Estimates, from a fitted model

Columns: ML-estimated formation enthalpy [eV/atom]; ML-estimated Debye temperature [kelvins]; ML-estimated melting temperature [K]; ML-estimated thermal conductivity [W/(m K)]; ML-estimated modulus of elasticity [gigapascals]
CdIr is 0.07 248 1581 53 161
Mo₅N₄ is -0.43 596 2082 22.2 447
HfAl₁.₁₁Zn₁.₈₉ is -0.41 378 1493 49.9 181
Sc₀.₆Ga₀.₄N is -1.5 643 2013 6.9 282
Be₂Ge is -0.09 707 1567 41.6 209
GeB is 0.04 577 1251 34.8 228
BaAs₅F₂₁ is -2.4 192 393 0.94 20.3
Cu₀.₉₂Co₂.₀₇O₀.₄S₃.₆ is -0.54 360 1273 5.4 112
Mn₃Ni₂₀As₆ is -0.26 312 1281 9.4 148
P4/nmm DyOF is -4.2 398 2358 4.76 180
WBr4O is -1.0 132 516 1.00 23.9
cubic Ni₃N₂ (Ia3̄, #206) is 0.03 462 1427 24.4 215
Rb₄PbO₄ is -1.4 180 978 1.02 31.3
TaI₅ is -0.47 99.3 659 0.69 18.3
O₆Rh₂Te is -1.0 491 1557 17.4 234
K₃Ca₃As₁₇ is -0.43 205 900 1.30 35.2
Rh₂VO is -1.0 372 1831 20.6 239
Ca₅Ti₃F₂₂ is -3.9 389 1039 2.85 75
Er₃Zn₂₂ is -0.29 358 1160 31.9 142
Fe₁₃Ga₁₂₆ is -0.11 303 625 17.4 110
Cs₂Ta₄Zn₂W₃O₂₂ is -2.6 326 1630 1.60 135
PdBr3 is -0.39 139 511 1.73 21.0
CaB₄O₇ is -2.9 936 1392 12.0 279
Tb₁₂Ga₃Sb₁₀ is -1.2 244 2187 8.8 96